Rough figures, taken from calculations and perturbed at random

{"compound": "4H-silicon carbide", "system": "complex formed by a boron atom occupying a silicon lattice site and a boron atom occupying a silicon lattice site", "method": "approximate hybrid DFT (HSE06)", "remark": "the host may rearrange around B_Si–B_Si(+2); at or just beyond a band edge in HSE06", "transition level above valence band (+2/0) [eV]": 0.21}
{"compound": "cubic scandia", "system": "complex formed by a silicon atom occupying a scandium lattice site and a fluorine atom occupying an oxygen lattice site", "method": "approximate hybrid DFT (HSE06)", "transition level above valence band (+2/0) [eV]": 4.42}
{"compound": "wurtzite AlN", "space_group": "P63mc", "system": "Sc on Al's site next to Ti on Al's site", "method": "approximate hybrid DFT (HSE06)", "binding energy (positive if they attract) (Sc_Al(0) + Ti_Al(+1) → Sc_Al–Ti_Al(+1)) [eV]": 0.05}
{"compound": "2H-tungsten disulphide", "system": "complex formed by a vacant sulfur site and a tantalum atom occupying a tungsten lattice site", "method": "approximate hybrid DFT (HSE06)", "binding energy (positive if they attract) (Ta_W(-1) + v_S(0) → Ta_W–v_S(-1)) [eV]": -0.01}
{"compound": "beta-gallium(III) oxide", "system": "complex formed by a nitrogen atom occupying an oxygen lattice site and a fluorine atom occupying an oxygen lattice site", "method": "approximate hybrid DFT (HSE06)", "transition level below conduction band (+2/+1) [eV]": 3.27}
{"compound": "cubic yttria", "system": "complex formed by a vacant yttrium site and a nitrogen atom occupying an oxygen lattice site", "method": "approximate hybrid DFT (HSE06)", "binding energy (positive if they attract) (N_O(0) + v_Y(-3) → N_O–v_Y(-3)) [eV]": 0.18}
{"compound": "alpha-aluminum oxide", "system": "complex formed by a vacant aluminum site and a calcium atom occupying an aluminum lattice site", "method": "approximate hybrid DFT (HSE06)", "remark": "Ca_Al–v_Al(-4) may not be converged; Ca_Al–v_Al can rearrange into a lower defect", "transition level below conduction band (-3/-4) [eV]": 5.94}
{"compound": "cubic indium(III) oxide", "system": "complex formed by a tin atom occupying an indium lattice site and a hafnium atom occupying an indium lattice site", "method": "approximate hybrid DFT (HSE06)", "binding energy (positive if they attract) (between neutral defects) [eV]": 0.17}
{"compound": "m-hafnia", "system": "complex formed by a silicon atom occupying a hafnium lattice site and a barium atom occupying a hafnium lattice site", "method": "approximate hybrid DFT (HSE06)", "remark": "the host may rearrange around Ba_Hf–Si_Hf(+1); a lower state of Ba_Hf–Si_Hf(+1) may be missing; the host may rearrange around Ba_Hf(+1); a lower state of Ba_Hf(+1) may be missing", "binding energy (positive if they attract) (Fermi level at the host's own trapped hole's level) [eV]": 1.72}
{"compound": "α-quartz germania", "space_group": "P3_121", "system": "complex formed by a vacant germanium site and a hafnium atom occupying a germanium lattice site", "method": "approximate hybrid DFT (HSE06)", "remark": "Hf_Ge–v_Ge(-4) may not be converged; v_Ge(-4) may not be converged; v_Ge can rearrange into a lower defect", "binding energy (positive if they attract) (Fermi level at the conduction band's bottom) [eV]": 1.5}
{"compound": "cassiterite (stannic oxide)", "system": "complex formed by a vacant oxygen site and a fluorine atom occupying an oxygen lattice site", "method": "approximate hybrid DFT (HSE06)", "binding energy (positive if they attract) (between neutral defects) [eV]": 0.25}
{"compound": "diamond-cubic Ge", "space_group": "Fd-3m", "system": "Al on Ge's site next to In on Ge's site", "method": "approximate hybrid DFT (HSE06)", "binding energy (positive if they attract) (between neutral defects) [eV]": -0.42}
{"compound": "α-gallium(III) nitride", "system": "complex formed by a vacant nitrogen site and an indium atom occupying a gallium lattice site", "method": "approximate hybrid DFT (HSE06)", "transition level above valence band (+2/+1) [eV]": -0.08}
{"compound": "HZO", "space_group": "Pc", "system": "complex formed by a strontium atom occupying a hafnium lattice site and an aluminum atom occupying a hafnium lattice site, chemically ordered alloy", "method": "approximate hybrid DFT (HSE06)", "remark": "the host may rearrange around Al_Hf–Sr_Hf(0)", "binding energy (positive if they attract) (Al_Hf(0) + Sr_Hf(0) → Al_Hf–Sr_Hf(0)) [eV]": 1.24}
{"compound": "anatase TiO2", "space_group": "I41/amd", "system": "Mg on Ti's site next to N on O's site", "method": "approximate hybrid DFT (HSE06)", "binding energy (positive if they attract) (between neutral defects) [eV]": 2.98}
{"compound": "SiGe", "space_group": "F-43m", "system": "O migration by the interstitial mechanism, ordered zinc-blende, charge 0", "method": "approximate hybrid DFT (HSE06)", "remark": "The final single points moved r2SCAN's barrier by -0.16 eV, so it depends on the k-points, or on which electronic state a run finds", "migration barrier (in all three dimensions) [eV]": 2.27}